Estimates, from a fitted model

Columns: ML-estimated bandgap [electron-volts]; ML-estimated thermal conductivity [W/(m K)]; ML-estimated highest zone-centre phonon frequency [cm-1]; ML-estimated melting temperature T_m [K]
ScSeBr = 2.41 3.57 287 1421
SnB1.92K0.08O3F2 = 5.05 5.9 1058 973
Rb2Ni3S3Se (Fmmm) = 1.08 1.74 395 1242
Rb2PbCl5.6I0.4 = 2.70 0.422 294 811
HgDyCsS3 = 3.11 0.74 329 1312
CsAs3Te2O12 = 3.96 1.62 941 998
B2MnO4 = 5.53 9.5 1191 1585
SnS1.9Se0.1 = 2.06 3.21 345 1006
KAl0.95Yb0.05As2O7 = 5.19 2.77 1037 1291
Cd0.5Zn0.2Te0.8Se0.5 = 1.29 0.77 204 961
Rb4GeP4Te12 = 1.10 0.54 442 710
Bi2Ta3Na3O12 = 3.37 1.32 853 1491
Sc10Te14O = 0.54 1.37 301 1586
Cs2CSI7 = 1.89 0.390 702 547
Al2BaAs2 = 1.01 3.15 401 1655
CoNi(CN)4 = 2.96 4.60 2289 744
Cs0.94K0.06Cu2I3 = 3.53 0.328 170 678
K0.83Na0.17AsSe2 = 1.92 0.78 282 714
C4H8N5Br = 4.59 2.13 3164 363
PdK2S10 = 1.81 1.55 512 653
SnS0.7Se0.3 = 1.02 1.09 266 1070
Ca3P2 (calcium phosphide) = 1.65 3.87 297 1817
IrAgSnS4 = 1.13 1.81 377 1270
Co0.95Mg0.05F2 = 5.43 4.58 531 1342
ScH3 (scandium trihydride) = 2.38 12.3 1573 1218
Rb2ZnSi2Se6 = 2.89 0.74 491 978
Co1.99Fe0.01O3 = 1.47 13.7 668 1706
KBiTe2 = 0.58 0.78 132 1030
CsAu0.96Ni0.04 = 2.10 1.02 84.1 798
LiTl3S2 (P21/c, monoclinic) = 1.38 0.76 338 749
NdNaO2 = 5.09 3.61 447 2110
(NH4)2PdCl6 (ammonium hexachloropalladate) = 2.46 1.58 2529 415